Values estimated by a neural network for materials that may not exist

formula; symmetry; theory; reflectance at 550 nm [%]
Mn3BeNb9Al2Si6Mo3; C2/m; ML-r2SCAN meta-GGA; 53
intermetallic ZnGaSn; P4/nmm; ML-r2SCAN meta-GGA; 89
intermetallic Ti2AlIn4Cu11; P-1; ML-r2SCAN meta-GGA; 61
intermetallic Fe4RuCr; C2/c; ML-r2SCAN meta-GGA; 59
intermetallic LaCoGa2; Cmmm; ML-r2SCAN meta-GGA; 49
dysprosium rhodium silicide Dy2Rh3Si5; Ibam; ML-r2SCAN meta-GGA; 42
hafnium aluminum phosphide Hf2AlP; P21/m; ML-r2SCAN meta-GGA; 49
strontium palladium arsenide SrPdAs3; Pmn21; ML-r²SCAN+rVV10; 44
niobium zinc carbide Nb8ZnC4; C2/m; ML-r2SCAN meta-GGA; 51
Sr2Pt3SbGa4; P-4m2; ML-r2SCAN meta-GGA; 61
intermetallic Hf2MoSn; P4/mmm; ML-r2SCAN meta-GGA; 52
Y6NbO2N2; C2/m; ML-r2SCAN meta-GGA; 42
Nb3V4Si2NiMo4; Pmm2; ML-r2SCAN meta-GGA; 60
zirconium ruthenium silicide Zr6RuSi2; P-62m; ML-r2SCAN meta-GGA; 53
titanium cobalt germanide TiCoGe; Pnma; ML-r2SCAN meta-GGA; 52
barium palladium platinum antimonide Ba2PdPt3Sb4; P-4m2; ML-r²SCAN+rVV10; 42